At the ML-DFT-r2SCAN level, ScLaAu3 in Cmcm, #63 shows a daylight transmission at 10 nm thickness of 39.9 %.